# Approximate values from a learned model for real and hypothetical materials

Fe$_2$Si$_3$W(PO$_4$)$_6$ in P31m
functional: ML-r²SCAN+U shifted to the HSE06 gap
direct absorption edge (α = 1 μm⁻¹): 3.1 eV

TiTaNbPd in F$\bar{4}$3m
functional: ML-r2SCAN
DOS at E$_F$ with SOC: 0.51 per eV per atom